Estimated by a model fitted to DFT

| formula | system | theory | remark | result |
|---|---|---|---|---|
| hafnon (HfSiO$_4$) | Mg$_{\mathrm{Si}}$-V$_{\mathrm{Hf}}$ complex | estimated HSE06 | - | pair binding energy (n-type limit, E$_F$ = E$_c$, positive means attraction) -1.98 eV |
| fluorite CaF$_2$ | B$_{\mathrm{Ca}}$-P$_{\mathrm{Ca}}$ complex | ML-estimated HSE06 | shallow levels aren't counted | transition level ε(+4/+2) measured down from the CBM 6.52 eV |